Estimates, from a fitted model

For each compound: ML-estimated lattice constant a [nm]; ML-estimated highest optical phonon frequency [cm⁻¹]
Im-3m Na0.97Pr0.03: 0.67 170
PbGaLi₂ (Fm3̄m, no. 225): 0.63 320
NiLi₂Ge (P6₃/mmc, no. 194): 0.512 450
P4/nbm BaH2Br4O12: 0.82 1500
Au₃FeF₁₂ (R3̄c, no. 167): 0.71 620
Y₀.₇₉Sc₀.₂₁Al₃ (Pm3̄m, no. 221): 0.441 330
R-3m LiScSe2: 0.387 320
I41/a Tl0.25Rb0.75AlC4N4: 0.85 2300
Gd₃GaN₀.₇O₀.₃ (Pm3̄m, no. 221): 0.480 360
Ga₃Ti₂CsO₆F₆ (P6₃mc, no. 186): 0.66 880
Pt₅ZnSc₂P₂ (P4/mbm, no. 127): 0.79 390
Ti₀.₈Mo₀.₂B₂ (P6/mmm, no. 191): 0.316 890
Zn₃C₉Te₂₂ (P3̄, no. 147): 0.92 1000
Zr₅Tm (P6/mmm, no. 191): 0.519 180
SrAs₂O₄ (P4₂/mbc, no. 135): 0.92 800
Sr₀.₇₄Ca₀.₂₆FeSnP₃O₁₂ (R3̄, no. 148): 0.92 1200
Ni₀.₁₄Pd₀.₈₆ (Fm3̄m, no. 225): 0.443 230
PtSm₂CaO₅ (P4/mbm, no. 127): 0.71 680
F-43m LuCoSb: 0.64 220
P42/mnm Li2GdF6: 0.535 530
Pd₀.₀₄Be₁.₉₆Hf (P6/mmm, no. 191): 0.513 640
P61 LiCdBP2O11: 0.88 1400
IrSn₀.₂₈Se₁.₇₂ (Pa3̄, no. 205): 0.74 260
MoLiSr₃O₆ (R3̄c, no. 167): 0.82 760